formula & space group & case & theory & remark & result \\
\hline
Al₄PdO₃F₈ & Immm, orthorhombic & - & ML-r2SCAN shifted to the HSE06 gap & - & n (E ∥ c, λ = 589 nm) 1.58 \\
Ti₅ZnFe₂Pd₅ & Pnma, orthorhombic & - & ML-r²SCAN & - & Fermi-level spin polarization -1 % \\
LuBi8In7O24 & P1 & - & ML-r²SCAN & - & Young's modulus E 117 GPa \\
strontium hafnium selenide & Pnma, orthorhombic & Hf antisite on the Sr site (HfSr), in the growth regime where the defect forms most readily & ML-r2SCAN with HSE06 band edges & further charges may be stable & defect formation energy ΔH_D,q (q = +2, E_F = E_V) -1.04 eV \\